ClO3F [R3m, rhombohedral]; ML-HSE06; predicted VBM–CBM gap: 7.11 eV
BaNi5P2 [Immm, orthorhombic]; ML-HSE06; predicted VBM–CBM gap: 0.00 eV